# Neural-network predictions (not calculations)

Crystal  Space group  Theory  Predicted bandgap energy [eV]
CrEuCu₃PO₆  C2, No. 5  ML-r2SCAN+U  0.00